We used a machine-learned model to estimate what the named method would give for every value below; these are not calculations or measurements. Some random noise has been added.

Result for a pair of adjacent defects in C (Fd-3m) comprising the Mg_C substitutional defect and one Sc atom in place of a host C atom, ML-HSE06 level, pairing energy (isolated neutral defects minus neutral pair, positive if bound): about 4.8 eV.
The entry for an interstitial B atom and the La-on-Ge substitution side by side in germanium records the ML-HSE06 neutral-pair binding energy (positive when the pair is more stable than its separate neutral parts) as 2.38 eV.
With ML-HSE06, the pairing energy (isolated neutral defects minus neutral pair, positive if bound) for a defect pair in Si (Fd-3m) with the F-on-Si substitution next to the Ba-on-Si substitution is 3.8 eV.
When an interface holding 10.2 atoms of Mg per square nanometre between W(110) and S-ended 211 MAX-type Ti2SC(0001) (remark: this method has passed no lab check, and failed one on pairs that react) is treated with ML-r2SCAN+rVV10, the relaxed separation energy per unit area is about 2.9 J/m².
If ML-r2SCAN is used for a single Mg atom replacing Ge in the interfacial region of Ti/Ge(001) (remark: an idealized interface), the resulting dopant segregation energy is about -1.6 eV.
As for C at a site normally held by N adjacent to substitutional Ru on the B site in BN (P63/mmc), the complex binding energy (sum of the two neutral formation energies minus that of the neutral pair) with ML-HSE06 comes out at 1.80 eV.
The binding energy (separated minus paired, all defects neutral) for the O_i defect adjacent to substitutional Bi on the Ga site in wurtzite GaN, according to ML-HSE06, is 2.2 eV.
The table lists the ML-r2SCAN interfacial segregation energy (energy at the preferred interface site, taking the semiconductor interior as zero) for one N atom in an interstitial position at the Ba/Si(001) interface (remark: an idealized interface) as -2.7 eV.
This section concerns substitutional Pt on the Si site directly beside an extra Li atom between lattice sites in SiGe (remark: all defects neutral), whose defect-pair binding energy in ML-HSE06 is 1.5 eV.
The ML-HSE06 total binding energy for a vacancy decorated with three Se and one Be on adjacent substitutional sites in germanium (remark: all defects neutral) is 7.0 eV.
For the Ni-on-Al substitution and a vacancy left by a missing O atom on neighbouring sites in Al2O3 (R-3c), the binding energy (energy released when two neutral defects form a neutral pair) expected from ML-HSE06 is 2.57 eV.
Here the relaxed separation energy per unit area for Pt(111) on B-ended aluminium diboride-type TiB2(0001) with B at 3.6 atoms per nm² where the two meet (remark: this method has passed no lab check, and failed one on pairs that react) is given by ML-r2SCAN+rVV10 as 3.7 J/m2.
Q: What is the ML-r2SCAN+rVV10 separation energy per unit area (after relaxation, impurity kept on the side that minimizes the energy) for the In(101)/aluminium diboride-type MgB2(10-11) interface with 13.3 Cr atoms per square nanometre (remark: this method has passed no lab check, and failed one on pairs that react)? A: 3.19 J/m2.
For an interstitial Cu atom sitting between the Ru (hcp) film and the Si(110) surface (remark: an idealized interface), the segregation energy (final minus initial energy as the dopant leaves the semiconductor interior for the best interface site) expected from ML-r2SCAN is -1.5 eV.
The ML-r2SCAN relaxed adhesion energy (work per area to split the interface, minimized over which surface keeps the impurity) for the Sn(100)/OsB2(210) (ruthenium diboride structure) interface with 1.7e14 N atoms per square centimetre (remark: not checked against measurements) is 1.4 J/m².
Estimated impurity-modified work of separation for the Cu(001)/SiO2(101) (α-cristobalite structure) boundary decorated with 1/3 ML of H (remark: this method failed a lab check: a work of adhesion's change between two substrates) (ML-r2SCAN+rVV10): 0.3 J/m2.
Based on ML-r2SCAN, the bulk-to-interface segregation energy for the YSi/SiGe(110) heterointerface hosting an extra Sc atom between lattice sites (remark: an idealized interface) is estimated at -1.5 eV.
